{"compound": "ZrRh3 on AlGaN2(0001)", "method": "ML-r²SCAN with HSE06 band edges", "remark": "this method failed a lab check", "p-type SBH [eV]": 2.13}
{"compound": "NbN/4H-SiC(0001) contact", "method": "ML-r²SCAN with HSE06 band edges", "remark": "this method failed a lab check", "p-type SBH [eV]": 1.80}
{"compound": "Ta3Sn/Ga2AsSb(001) contact", "method": "ML-r²SCAN with HSE06 band edges", "remark": "this method failed a lab check", "p-type SBH [eV]": 0.23}
{"compound": "ScCo/AlP(001) contact", "method": "ML-r²SCAN with HSE06 band edges", "remark": "this method failed a lab check", "p-type SBH [eV]": 1.94}
{"compound": "Co2Si/diamond(110) contact", "method": "ML-r²SCAN with HSE06 band edges", "remark": "this method failed a lab check", "p-type SBH [eV]": 0.98}
{"compound": "CaSi/AlAs(001) contact", "method": "ML-r²SCAN with HSE06 band edges", "remark": "this method failed a lab check", "p-type SBH [eV]": 1.42}
{"compound": "NiSi/AlN(000-1) contact", "method": "ML-r²SCAN with HSE06 band edges", "remark": "this method failed a lab check", "p-type SBH [eV]": 3.63}
{"compound": "NbSn2 on β-Ga2O3(001)", "method": "ML-r²SCAN with HSE06 band edges", "remark": "this method failed a lab check", "p-type SBH [eV]": 3.66}